Predictions of a model fitted to DFT for materials that may not exist (not first-principles results).

Calculations on LaAg$_{2}$Al in R3m with ML-r²SCAN yield an estimated band gap of 0.00 eV.
Calculations on the neutral S vacancy in BiGa$_{3}$S$_{6}$ in P2$_{1}$/m (S-rich) with ML-r²SCAN+rVV10 yield a formation energy of 1.78 eV.
Calculations on the (010) surface of CaSnN2 in Pca21 with ML-r²SCAN yield an ionization energy of 3.94 eV.
Calculations on the (10-10) surface of Sr2La3Si7 in P-62m with ML-RPBE yield an adsorption energy of N by RPBE of -1.03 eV.